* ordered Na0.25Li2.75P (Pm-3m, no. 221), temperature: 300: ML-r2SCAN+rVV10 mean lattice thermal conductivity with one isotope of each element at 300 K by the Boltzmann equation in r2SCAN 2.4 W/(m K)
* I1 Nb1 O2 (P6_3/mcm, no. 193), at a temperature of 300 K: ML-r2SCAN+rVV10 isotopically pure lattice thermal conductivity 14 W/(m K)
* Br19 Cs18 (P2/m, no. 10), at a temperature of 300 K: ML-r2SCAN+rVV10 isotopically pure lattice thermal conductivity 0.4 W/(m K)
* As2 Fe2 O7 (P2_1/c, no. 14), at a temperature of 300 K: ML-r2SCAN+U isotopically pure lattice thermal conductivity 1.9 W/(m K)
* K2TeO4 (C2/m), at 300 K: ML-DFT (r2SCAN) isotopically pure lattice thermal conductivity 2.3 W/(m K)
* AgMg4(AsO4)3 (P31), at 300 K: ML-DFT (r2SCAN) isotopically pure lattice thermal conductivity 2.7 W/(m K)
* Ca1 S3 Sn1 (Pnma, no. 62), at a temperature of 300 K: ML-r2SCAN+rVV10 isotopically pure lattice thermal conductivity 2.7 W/(m K)
* Ga1 P1 S2 Zn2 (C2/c, no. 15): ML-DFT (r2SCAN) mean lattice thermal conductivity with one isotope of each element at 300 K by the Boltzmann equation in r2SCAN 19 W/(m K)
* F2 Sr1 (Cmc2_1, no. 36), temperature: 300: ML-r2SCAN+rVV10 mean lattice thermal conductivity with one isotope of each element at 300 K by the Boltzmann equation in r2SCAN 3 W/(m K)
* As1 Mg3 N1 (I4/mcm, no. 140), at a temperature of 300 K: ML-DFT (r2SCAN) isotopically pure lattice thermal conductivity 7 W/(m K)
* Be1 N2 Sn1 (Pmc2_1, no. 26): ML-r2SCAN+rVV10 mean lattice thermal conductivity with one isotope of each element at 300 K by the Boltzmann equation in r2SCAN 33 W/(m K)
* As1 Fe1 O6 Ra2 (Fm-3m, no. 225), at a temperature of 300 K: ML-DFT (r2SCAN) isotopically pure lattice thermal conductivity 5 W/(m K)
* ordered Ca2Sn0.5Ge0.5 (R-3m, no. 166), at a temperature of 300 K: ML-DFT (r2SCAN) isotopically pure lattice thermal conductivity 4 W/(m K)
* Be1 Mo1 O4 (P3_121, no. 152), at a temperature of 300 K: ML-r2SCAN+U isotopically pure lattice thermal conductivity 2.4 W/(m K)
* Al2 Ba1 Hg1 K3 Na1 Sb10 (Pmn2_1, no. 31), temperature: 300: ML-r2SCAN+rVV10 mean lattice thermal conductivity with one isotope of each element at 300 K by the Boltzmann equation in r2SCAN 0.6 W/(m K)
* Ca1 N2 Zn2 (I4_1/amd, no. 141), temperature: 300: ML-DFT (r2SCAN) mean lattice thermal conductivity with one isotope of each element at 300 K by the Boltzmann equation in r2SCAN 5 W/(m K)
* Ag3 Pd2 Se12 Si2 Y3 (P-31m, no. 162), temperature: 300: ML-DFT (r2SCAN) mean lattice thermal conductivity with one isotope of each element at 300 K by the Boltzmann equation in r2SCAN 0.5 W/(m K)
* Ba1 O5 Ru1 (R-3c, no. 167), temperature: 300: ML-DFT (r2SCAN) mean lattice thermal conductivity with one isotope of each element at 300 K by the Boltzmann equation in r2SCAN 1.4 W/(m K)
* Ga7 Se10 (R-3m, no. 166), at a temperature of 300 K: ML-DFT (r2SCAN) isotopically pure lattice thermal conductivity 1.7 W/(m K)
* ScGeNbO6 (P42nm), at 300 K: ML-DFT (r2SCAN) isotopically pure lattice thermal conductivity 9 W/(m K)
* Sc2N2S (C2/c), at 300 K: ML-DFT (r2SCAN) isotopically pure lattice thermal conductivity 8 W/(m K)
* Eu2 Se4 Si1 (P2_1/m, no. 11), at a temperature of 300 K: ML-r2SCAN+rVV10 isotopically pure lattice thermal conductivity 0.9 W/(m K)
* Cs2 Pb1 S4 Zn2 (C2/m, no. 12), temperature: 300: ML-r2SCAN+rVV10 mean lattice thermal conductivity with one isotope of each element at 300 K by the Boltzmann equation in r2SCAN 0.9 W/(m K)
* ordered AlP0.5As0.5 (P-4m2, no. 115): ML-r2SCAN+rVV10 mean lattice thermal conductivity with one isotope of each element at 300 K by the Boltzmann equation in r2SCAN 67 W/(m K)